Learned estimates of DFT results (not calculations):

We ran ML-r²SCAN on BaSrZrO4 [I4mm] and found that its ion-clamped dielectric constant is 4.0.